Properties predicted by machine learning (not calculations).

[ML-r2SCAN+rVV10 with HSE06 band edges] P63/mmc Hf(10-10)/Amm2 BaTiO3(100) Schottky contact (remark: this method failed a lab check): electron barrier = 0.20 eV
[ML-r2SCAN+rVV10 with HSE06 band edges] P4/mmm FePt(100)/P42/mnm ZnF2(110) Schottky contact (remark: this method failed a lab check): electron barrier = 1.40 eV
[ML-r2SCAN+rVV10 with HSE06 band edges] Fm-3m InTe(111) on P-4m2 AlGaAs2(100) [zincblende (110)] (remark: this method failed a lab check): electron barrier = 1.07 eV
[ML-r2SCAN+rVV10 with HSE06 band edges] P4/mmm MnPt(110)/R-3c Al2O3(11-23) Schottky contact (remark: this method failed a lab check): electron barrier = 4.35 eV
[ML-r2SCAN+rVV10 with HSE06 band edges] Fm-3m YH2(111)/Fm-3m CaF2(110) Schottky contact (remark: this method failed a lab check): electron barrier = 1.89 eV
[ML-r2SCAN+rVV10 with HSE06 band edges] Cmcm BaPd(010) on I-42m Zr3GeO8(103) (remark: this method failed a lab check): electron barrier = 1.70 eV
[ML-r2SCAN+rVV10 with HSE06 band edges] Fm-3m LuS(100)/I-42d MgGeP2(110) Schottky contact (remark: this method failed a lab check): electron barrier = 0.95 eV
[ML-r2SCAN+rVV10 with HSE06 band edges] R3m NiS(10-11)/F-43m AgI(110) Schottky contact, fit 2 (remark: this method failed a lab check): electron barrier = 1.45 eV
[ML-r2SCAN+rVV10 with HSE06 band edges] P63/mmc Mg(0001)/I-42d CuAlSe2(101) Schottky contact (remark: this method failed a lab check): electron barrier = 0.87 eV
[ML-r2SCAN+rVV10 with HSE06 band edges] Pm-3m NbRh3(110) on R-3m RbYS2(10-14) (remark: this method failed a lab check): electron barrier = 0.82 eV
[ML-r2SCAN+rVV10 with HSE06 band edges] Pm-3m VTc(110) on C2/m Ga4GeO8(001) (remark: this method failed a lab check): electron barrier = 0.63 eV
[ML-r2SCAN+rVV10 with HSE06 band edges] R-3m PtCoO2(01-12) on Cmcm Sr2Ta2O7(010) (remark: this method failed a lab check): electron barrier = 0.81 eV
[ML-r2SCAN+rVV10 with HSE06 band edges] Cmcm TaB(010) on R-3c Al2O3(01-12) (remark: this method failed a lab check): electron barrier = 3.41 eV
[ML-r2SCAN+rVV10 with HSE06 band edges] I41md NbP(001) on P63/mmc GaS(0001) (remark: this method failed a lab check): electron barrier = 1.08 eV
[ML-r2SCAN+rVV10 with HSE06 band edges] Fm-3m TiN(100)/F-43m TmNiSb(110) Schottky contact (remark: this method failed a lab check; 4f levels left out): electron barrier = 0.32 eV
[ML-r2SCAN+rVV10 with HSE06 band edges] Fd-3m LaRh2(100) on F-43m CdTe(110) (remark: this method failed a lab check): electron barrier = 0.22 eV
[ML-r2SCAN+rVV10 with HSE06 band edges] R-3m PdCoO2(01-15)/I4/mmm SnF4(001) Schottky contact (remark: this method failed a lab check): electron barrier = 0.15 eV
[ML-r2SCAN+rVV10 with HSE06 band edges] I4/mcm V5Si3(100)/Fm-3m Rb2O(110) Schottky contact (remark: this method failed a lab check): electron barrier = 0.33 eV
[ML-r2SCAN+rVV10 with HSE06 band edges] Pm-3m TiRu(110)/Fm-3m Li3Sb(111) Schottky contact (remark: this method failed a lab check): electron barrier = 0.31 eV
[ML-r2SCAN+rVV10 with HSE06 band edges] P63/mmc Ta2AlC(0001)/Fm-3m MgO(100) Schottky contact (remark: this method failed a lab check): electron barrier = 2.80 eV
[ML-r2SCAN+rVV10 with HSE06 band edges] C2/m NbAs2(001)/Pbcn BiVO4(010) Schottky contact (remark: this method failed a lab check): electron barrier = 0.42 eV
[ML-r2SCAN+rVV10 with HSE06 band edges] Pm-3m ScRh3(110) on Fm-3m HgF2(111) (remark: this method failed a lab check): electron barrier = -0.25 eV
[ML-r2SCAN+rVV10 with HSE06 band edges] P63/mmc NiAs(10-11)/Pnma MoO3(100) Schottky contact (remark: this method failed a lab check): electron barrier = 0.26 eV
[ML-r2SCAN+rVV10 with HSE06 band edges] Cmc21 WP2(010) on Fd-3m Ge(110), fit 2 (remark: this method failed a lab check): electron barrier = 0.64 eV